According to ML-HSE06, a (11-1)-oriented surface of Cu2HfSeTe2 [C2/m] (from the bulk band edges) has an ionization potential of 4.95 eV. According to ML-r2SCAN+rVV10, amorphous SiO2-Al2O3-B2O3-MgO (17.5 mol% MgO, 15.6 mol% Al2O3 and 9.4 mol% B2O3, balance SiO2) (remark: a learned potential made the glass) has a formation energy per atom (E_form) of -2.96 eV per atom.